interface of In₀.₅Ga₀.₅P with Al₀.₂₅Ga₀.₇₅As₀.₅₆₂₅Sb₀.₄₃₇₅ on a (001) GaAs substrate by ML-HSE06+SOC (remark: this method failed a lab check) => electron barrier from the first layer into the second 0.15 eV
interface of Si₀.₀₉₃₇₅Ge₀.₉₀₆₂₅ with Si₀.₇₈₁₂₅Ge₀.₂₁₈₇₅ on a (001) Si substrate by ML-HSE06+SOC (remark: this method failed a lab check) => electron barrier from the first layer into the second -0.28 eV
GaAs0.8125P0.1875/AlAs0.125P0.875 on Si(001) by ML-HSE06+SOC (remark: this method failed a lab check) => electron barrier from the first layer into the second -0.45 eV
interface of In₀.₅Al₀.₁₂₅Ga₀.₃₇₅P with ZnS₀.₂₅Se₀.₇₅ on a (001) GaAs substrate by ML-HSE06+SOC (remark: this method failed a lab check) => electron barrier from the first layer into the second -0.11 eV